Cd2ZrO4 [I4/mmm], (102) surface / ML-r²SCAN+U / occupied surface-state energy referenced to the valence band top 0.220 eV
Ba2LaMg2TaO8 [P4/mmm, #123], (103) slab / ML-r2SCAN / occupied surface-state energy referenced to the valence band top 0.313 eV
MnVZnO6 [Cmce, #64], (010) slab / ML-r2SCAN / occupied surface-state energy referenced to the valence band top 0.180 eV
NdYB2N4 [C2, #5], (40-1) slab / ML-r2SCAN / occupied surface-state energy referenced to the valence band top 0.427 eV